formula & space group & functional & result \\
\hline
TiMo₂P₂ (titanium molybdenum phosphide) & P3̄m1, No. 164 & ML-r2SCAN meta-GGA & real dielectric function ε_1(633 nm) 0.6 \\
Ni₃RhSi₄ (nickel rhodium silicide) & P2₁/m, No. 11 & ML-r2SCAN meta-GGA & magnetic moment 0.000 μB per atom \\